Rough figures, taken from calculations and perturbed at random

* monoclinic ZrO2 (P21/c), O vacancy: approximate HSE06 transition level above valence band (0/-1) 5.31 eV
* monoclinic hafnium(IV) oxide, La_{Hf}–Ba_{Hf} complex: approximate HSE06 binding energy (positive if they attract) (Fermi level at mid-gap) -0.19 eV
* α-quartz SiO2 (P3221), F on O's site next to P on Si's site: approximate HSE06 (remark: F_O–P_Si(+2) may not be converged) binding energy (positive if they attract) (F_O(+1) + P_Si(+1) → F_O–P_Si(+2)) -0.79 eV
* beta-gallium sesquioxide (C2/m, no. 12), V_{O}–Ge_{Ga} complex: approximate HSE06 binding energy (positive if they attract) (Fermi level at the conduction band's bottom) 0.52 eV